Machine-learning estimates, not calculations

ML-estimated HSE06 predicts that one Ga atom in place of a host La atom with Zn on the La sublattice as its nearest neighbour in hexagonal La2O3 (P-3m1) has an energy released by the reaction Ga_La(0) + Zn_La(-1) → Ga_La–Zn_La(-1) of 0.31 eV. ML-predicted HSE06 predicts that a nearest-neighbor pair of a missing O atom and substitutional Hf on the In sublattice in bixbyite In2O3 has a binding energy of the complex formed via Hf_In(+1) + v_O(+2) → Hf_In–v_O(+3) of -0.94 eV. ML-HSE06 gives a complex of a single Se atom replacing O and a single Ti atom replacing Hf at nearest-neighbour separation in m-HfO2 a complex binding energy with E_F at mid-gap of 0.75 eV. ML-predicted HSE06 gives an Al_Ti substitution next to Se replacing an O atom in rutile TiO2 (P42/mnm) an association energy for Al_Ti(+1) + Se_O(+4) → Al_Ti–Se_O(+5) of 1.35 eV. ML-HSE06 gives a S atom occupying an O site paired with a Co interstitial in α-quartz GeO2 (P3121) a binding energy at E_F = mid-gap of 0.2 eV. surrogate HSE06 gives Sc on the Al sublattice and Be at a site normally held by Al side by side in wurtzite AlN (P63mc) a fixed-charge binding energy (q = -1) of 0.1 eV. estimated HSE06 gives Hf on Zr's site next to P on O's site in monoclinic ZrO2 (P21/c) a binding energy (positive if they attract) (Fermi level at the conduction band's bottom) of 0 eV. ML-HSE06 gives Cd on C's site next to Sn on C's site in C (Fd-3m) a binding energy (positive if they attract) (Cd_C(0) + Sn_C(0) → Cd_C–Sn_C(0)) of 3.31 eV. ML-HSE06 gives one Ge atom in place of a host Sn atom with interstitial H as its nearest neighbour in rutile SnO2 (P42/mnm) a fixed-charge binding energy (q = +1) of 0.21 eV. ML-HSE06 predicts that aluminum on the zirconium site paired with a K_Zr substitution in HfZrO4 (Pc) (an ordered alloy) has a reaction energy gain for Al_Zr(-1) + K_Zr(-3) → Al_Zr–K_Zr(-4) of 0.23 eV. ML-estimated HSE06 predicts that interstitial K and the O vacancy side by side in α-quartz SiO2 (P3221) has a binding energy (positive if they attract) (v_O(0) + K_i(-1) → v_O–K_i(-1)) of 0.87 eV. surrogate HSE06 gives the Au_Si-Sn_Si complex in diamond cubic Si a binding energy for all-neutral constituents of 0.22 eV. ML-predicted HSE06 gives Ge on C's site next to S on C's site in 4H-SiC a binding energy (positive if they attract) (between neutral defects) of -0.09 eV. ML-predicted HSE06 gives a single N vacancy directly beside one Cu atom in place of a host B atom in BN (F-43m) a complex binding energy, Cu_B(0) + v_N(+1) → Cu_B–v_N(+1) of 4.11 eV. ML-HSE06 gives a Sn atom occupying a Zn site next to a Sr_Zn substitution in zincite (ZnO) a defect-pair binding energy for Sn_Zn(+2) + Sr_Zn(0) → Sn_Zn–Sr_Zn(+2) of 0.05 eV. ML-HSE06 predicts that a Be_i interstitial beside substitutional Sn on the Ge sublattice in germanium has a complex binding energy with E_F at mid-gap of 0.14 eV. ML-predicted HSE06 predicts that As at an O site paired with Y in place of one Al atom in α-Al2O3 has a binding energy (positive if they attract) (As_O(+4) + Y_Al(0) → As_O–Y_Al(+4)) of 1.09 eV. estimated HSE06 gives Se on N's site next to interstitial F in wurtzite GaN (P63mc) a binding energy (positive if they attract) (Se_N(+1) + F_i(+1) → Se_N–F_i(+2)) of -0.33 eV. ML-estimated HSE06 predicts that an Y atom occupying a Ga site beside C substituting for O in β-Ga2O3 has a defect-pair binding energy for C_O(0) + Y_Ga(0) → C_O–Y_Ga(0) of -0.67 eV. ML-estimated HSE06 predicts that Ga on P's site next to interstitial C in zinc-blende InP (F-43m) has a binding energy for all-neutral constituents of 1.62 eV. estimated HSE06 gives Sn at a site normally held by Ce in the first coordination shell of the Cr interstitial in fluorite CeO2 an association energy for Sn_Ce(0) + Cr_i(0) → Sn_Ce–Cr_i(0) of 0.89 eV. ML-estimated HSE06 gives Mg at a Ga site beside Ga in place of one Sb atom in GaSb-I a binding energy (positive if they attract) (Fermi level at the conduction band's bottom) of -0.57 eV. ML-predicted HSE06 predicts that a nearest-neighbor pair of a Na interstitial and an As atom occupying a Si site in β-Si3N4 has a defect-pair binding energy for As_Si(-3) + Na_i(-1) → As_Si–Na_i(-4) of 0.95 eV. ML-estimated HSE06 gives a complex of Cl in place of one O atom and a N atom occupying an O site in tetragonal SrTiO3 a binding energy of the neutral pair of 1.9 eV. ML-estimated HSE06 gives a pair made of substitutional Re on the Mo site and the vanadium interstitial in molybdenite (MoS2) (P6_3/mmc, no. 194) a binding energy of the complex (Re_Mo⁺¹ + vanadium_i⁺¹ -> (Re_Mo–vanadium_i)⁺², positive means attraction) of -0.02 eV. ML-HSE06 gives cadmium in place of one tungsten atom paired with substitutional silicon on the selenium sublattice in 2H-WSe2 (P63/mmc) a binding energy with the Fermi level at the conduction band's bottom of -0.88 eV.